| crystal | symmetry | theory | bulk elastic modulus [GPa] |
|---|---|---|---|
| Ba2CaSe3 | Fddd | ML-r2SCAN+rVV10 | 42.9 |
| LiV2N3 | C2/m | ML-DFT-r2SCAN | 220 |
| PdAg₂Al₆ | Immm | ML-DFT-r2SCAN | 99 |
| Ti₉Al₅Co₅Mo₃ | Pm | ML-DFT-r2SCAN | 158 |
| Ir₂TiSn | I4/mmm | ML-DFT-r2SCAN | 237 |
| Mg₄Se₃S | P6₃mc | ML-DFT-r2SCAN | 53 |
| KSi₂(PO₄)₃ | P1̄ | ML-DFT-PBEsol | 79 |
| CaSc(CN2)N | Cmmm | ML-DFT-r2SCAN | 114 |
| C20H17N3O3 | P1 | ML-r2SCAN+rVV10 | 12.8 |
| Mg₁₀Ge₃O₁₆ | Pmmm | ML-r2SCAN+U | 148 |
| KNa2PO2S2 | C2 | ML-DFT-r2SCAN | 28.5 |
| Mg₈ZnIn₅ | I4̄ | ML-DFT-r2SCAN | 43.3 |
| Ta2Ga | I4/mcm | ML-DFT-r2SCAN | 203 |
| Cs₈SeF₆ | R3̄ | ML-DFT-r2SCAN | 18.8 |
| Y5HfNb2N8 | C2/m | ML-DFT-PBEsol | 219 |
| YZrAl | I4/mmm | ML-DFT-r2SCAN | 71 |